Estimated by a model fitted to DFT

estimated r2SCAN+rVV10 gives SrGa<sub>4</sub>(103) on top of fcc Co(111) a work of separation of 2.72 J/m².